Machine-learning estimates, not calculations

We ran ML-estimated r2SCAN+rVV10 on the Y(0001)/Si-terminated caesium chloride-structured RuSi(111) interface (remark: this method has passed no lab check, and failed one on pairs that react) and found that its separation work is 3.55 J/m2.
When R-3m Bi2Se3(0001) on P-3m1 MgO2H2(0001) is calculated with ML-estimated r2SCAN+rVV10, the ideal work of separation (W_sep) is 0.24 J/m2.
When Pt(111) on LiTaO3(10−10) (lithium niobate structure) is calculated with ML-estimated r2SCAN+rVV10 (remark: this method failed a lab check: a work of adhesion's change between two substrates), the separation work is 1.17 J/m2.
We ran ML-estimated r2SCAN+rVV10 on a Ti3Al(0001)/ZnSe(110) stack (remark: this method failed a lab check: work of separation) and found that its ideal work of separation (W_sep) is 2.06 J/m2.